Estimates for ideal, clean interfaces

estimated r²SCAN+rVV10 run on antifluorite diiridium phosphide (100)/L12 VIr3(111) finished: work of separation per unit area = 5.38 J m-2
estimated r²SCAN+rVV10 run on monoclinic molybdenum dioxide (010)/columbite magnesium niobate (100) (remark: this method failed a lab check: work of separation) finished: work of separation per unit area = 0.81 J m-2
estimated r²SCAN+rVV10 run on orthorhombic YGe3(010)/cubic AuZn(111) finished: work of separation per unit area = 2.83 J m-2
estimated r²SCAN+rVV10 run on trigonal Zr5Te6(10-10)/D03 triiron silicide (111) finished: work of separation per unit area = 2.48 J m-2
estimated r²SCAN+rVV10 run on C15 YPt2(110)/cubic silver oxide (110) (remark: this method failed a lab check: work of separation) finished: work of separation per unit area = 3.97 J m-2
estimated r²SCAN+rVV10 run on hexagonal tungsten disulfide (0001)/rhombohedral RbSmS2(0001) finished: work of separation per unit area = 0.21 J m-2
estimated r²SCAN+rVV10 run on cubic Laves phase PrPt2(100)/cubic iron(110) finished: work of separation per unit area = 3.61 J m-2
estimated r²SCAN+rVV10 run on tetragonal Nb5Ge3(110)/tetragonal zirconia(100) (remark: this method failed a lab check: work of separation) finished: work of separation per unit area = 2.19 J m-2
estimated r²SCAN+rVV10 run on silica(001) (P4_12_12)/orthorhombic dicalcium stannide (100) finished: work of separation per unit area = 2.58 J m-2
estimated r²SCAN+rVV10 run on CsCl-type YbIn(110)/rhombohedral neodymium aluminate (0001) (remark: this method failed a lab check: work of separation) finished: work of separation per unit area = 1.5 J m-2
estimated r²SCAN+rVV10 run on bcc molybdenum(110)/rock-salt sodium hydride (100) (remark: this method failed a lab check: work of separation) finished: work of separation per unit area = 1.11 J m-2
estimated r²SCAN+rVV10 run on hexagonal niobium diboride (0001)/hexagonal hafnium(0001) finished: work of separation per unit area = 7.86 J m-2
estimated r²SCAN+rVV10 run on tetragonal Nb3Si(100)/orthorhombic hafnium monosilicide (210) finished: work of separation per unit area = 3.67 J m-2
estimated r²SCAN+rVV10 run on cubic LaMg(110)/L10 platinum manganese (110) finished: work of separation per unit area = 2.96 J m-2
estimated r²SCAN+rVV10 run on cubic AuZn(100)/tetragonal tantalum dioxide (110) finished: work of separation per unit area = 1.54 J m-2
estimated r²SCAN+rVV10 run on hexagonal dihafnium sulfide (10-10)/fcc aluminum(100) finished: work of separation per unit area = 2.03 J m-2